These calculated values have been blurred a little, so none is exact

We ran approximate hybrid DFT (HSE06) on the complex formed by lanthanum at the hafnium position and strontium at the hafnium position (La_Hf–Sr_Hf) in HfO₂ (Pca2₁) (remark: the host may rearrange around La_Hf–Sr_Hf(0)) and found that its transition level above valence band (0/-1) is 0.61 eV.
We ran approximate hybrid DFT (HSE06) on the complex formed by chlorine at the oxygen position and magnesium at the aluminum position (Cl_O–Mg_Al) in α-Al₂O₃ (R3̄c) (remark: the host may rearrange around Cl_O(-1)) and found that its binding energy (positive if they attract) (Fermi level at the conduction band's bottom) is 0.04 eV.